Q: What does ML-HSE06, on the structure from r2SCAN+U give for Be15MoO16 (I-42m, tetragonal)?
A: The ε_∞ is 3.32.

Q: What does ML-DFT (r2SCAN) give for Ba4Ta2O9 (P21212, orthorhombic)?
A: The ε_elec from r2SCAN is 3.82.

Task: estimate the ML-r2SCAN0 result for Ba3SnO5 (P4/ncc, tetragonal).
Answer: ε_∞ 3.37

Task: estimate the ML-DFT (r2SCAN) result for ordered ScIn3.5Ga3.5Sb4P4 (C2, monoclinic).
Answer: ε_elec from r2SCAN 13.0

Task: estimate the ML-DFT (r2SCAN) result for Li2BeIr4O8 (R-3m, rhombohedral).
Answer: ε_elec from r2SCAN 7.20

Task: estimate the ML-r2SCAN and r2SCAN+rVV10 result for Y3BiS6 (R-3).
Answer: ε_∞ 6.44

Task: estimate the ML-DFT (r2SCAN) result for RbTaW2Se6 (P63/mcm, hexagonal).
Answer: ε_elec from r2SCAN 9.0

Q: What does ML-r2SCAN and HSE06 give for Mg2Al3CrS8 (R-3m, rhombohedral)?
A: The ε_∞ is 5.43.